* trigonal Eu₂H₃Cl (P3̄m1): ML-r²SCAN shifted to the HSE06 gap Abbe's number 8
* triclinic GdPaSn₂V₈O₂₈ (P1̄): ML-r²SCAN shifted to the HSE06 gap Abbe's number 21
* triclinic C₁₀H₉KF₃O₆PV (P1̄): ML-r²SCAN+rVV10 shifted to the HSE06 gap Abbe's number 36
* trigonal strontium calcium cobalt fluoride SrCaCoF₇ (P3̄m1): ML-r²SCAN+U shifted to the HSE06 gap Abbe's number 44